Machine-learning estimates, not calculations

ML-r²SCAN gives migration of the vanadium interstitial in tetragonal zirconia (space group No. 137) (tetragonal, +5 charge state) a migration barrier of 2.43 eV.
ML-HSE06 predicts that interstitial Br diffusion in SnO2 (space group P42/mnm) (rutile, charge -1) has a long-range migration barrier of 0.42 eV.
ML-r2SCAN gives the +1 state of Sb on interstitial sites in Cu2O (cuprite) a migration barrier of 0.6 eV.
ML-estimated r2SCAN predicts that vacancy-assisted Fe on Be sites (with V_Be) in charge state -3 in wurtzite BeO has a rate-limiting migration barrier of 2.14 eV.
estimated r2SCAN predicts that Hf_i^+4 in SnO (space group P4/nmm) (tetragonal) has a migration enthalpy of 1.34 eV.
ML-r2SCAN gives the 0 state of Hf_Ca–V_Ca pair in fluorite CaF2 a migration barrier of 2.94 eV.
ML-HSE06 predicts that substitutional S on the O sublattice diffusing with a O vacancy, q = +2 in GeO2 (space group P42/mnm) (rutile) has a migration energy of 2.58 eV.
surrogate r2SCAN gives the +3 state of Cl(O) diffusing via V(O) in Y3Al5O12 (space group Ia-3d) (garnet) a migration energy of 1.84 eV.
ML-predicted r2SCAN predicts that mobile interstitial Pd in the 0 charge state in GaAs (zinc-blende) has a migration barrier of 0.33 eV.
ML-r2SCAN predicts that interstitial Mn atoms, q = +3 in θ-Al2O3 has a long-range migration barrier of 0.94 eV.
surrogate r2SCAN gives the Si_As-V_As pair carrying total charge 0 in zinc-blende AlAs a long-range migration barrier of 2.54 eV.
ML-r2SCAN gives Cr interstitial carrying total charge +2 in TiO2 (anatase) a migration barrier of 1.02 eV.